Estimated by a model fitted to DFT

compound & functional & remark & work of separation W$_{sep}$ [J/m2] \\
\hline
Ca(111)/Na$_{2}$O(110) & surrogate r2SCAN+rVV10 & this method failed a lab check: a work of adhesion's change between two substrates & 1.05 \\
ScPd$_{3}$(110)/GaP(110) stack & surrogate r2SCAN+rVV10 & this method failed a lab check: work of separation & 2.42 \\
LaGa$_{2}$(0001)/YNi$_{2}$(111) stack & surrogate r2SCAN+rVV10 & - & 2.81 \\
CaTi$_{2}$O$_{4}$(021)/Mo(110) stack & surrogate r2SCAN+rVV10 & - & 3.66 \\
Ru(10$\bar{1}$0)/IrO$_{2}$(100) stack & surrogate r2SCAN+rVV10 & - & 3.52 \\
Fm-3m Al(110) on Fdd2 Y3Ge5(001) & surrogate r2SCAN+rVV10 & - & 1.69 \\
PdGe(101)/Tc(0001) stack & surrogate r2SCAN+rVV10 & - & 3.52 \\
Fe(110)/TaSi$_{2}$(10$\bar{1}$1) stack & surrogate r2SCAN+rVV10 & - & 4.19 \\